Approximate values from a learned model.

ML-r2SCAN with HSE06 band edges gives W5Si3 on N-terminated diamond(001) (remark: this method failed a lab check) an E_c − E_F at the interface of 3.27 eV.
ML-r2SCAN+U gives monoclinic ordered GeMo0.5W0.5O4 (P2_1/m) an effective mass of electrons of 1.68 m_e.
ML-r2SCAN+rVV10 gives amorphous Ag20Te80 (remark: a learned potential made the glass) a gravimetric density of 6.53 g cm⁻³.
ML-r2SCAN+rVV10 predicts that P63/m Sr3GaN3(0001) on Fd-3m La2Sn2O7(100) (remark: this method failed a lab check) has an ideal work of separation of 1.82 J/m2.
ML-r2SCAN+rVV10 with HSE06 band edges gives Br_S in monoclinic zirconium trisulphide (ZrS3) (P2_1/m) (remark: further charges may be stable) a transition level ε(+1/0) measured from the VBM of 1.90 eV.
ML-DFT-r2SCAN predicts that CaSi2Zn (P4/mmm) has a predicted bandgap of 0.00 eV.
ML-r2SCAN with HSE06 band edges gives Cl_S in orthorhombic Dy2S4Zn (Pnma) (under the most favorable growth conditions for the defect) (remark: further charges may be stable) a defect formation energy at mid-gap of -0.05 eV.
ML-DFT-r2SCAN gives orthorhombic BCa2FN2 (Pnma) a formation energy of -2.11 eV atom⁻¹.
ML-r2SCAN+rVV10 gives Ti(0001) on top of Zr3Si(110) (remark: this method failed a lab check) an ideal work of separation of 3.94 J/m2.
ML-r2SCAN+rVV10 gives rhombohedral Ba3S4Sn (R3m) (at a temperature of 300 K) a lattice contribution to thermal conductivity in the isotopically pure limit of 1.61 W/m-K.
ML-DFT-r2SCAN gives orthorhombic Dy4IrNi3 (Pmm2) a bulk resistivity at room temperature of 31.4 μΩ-cm.
ML-r2SCAN+D3 gives Al9Ge12Te79 glass (remark: a learned potential made the glass) a formation energy per atom of 0.00 eV atom⁻¹.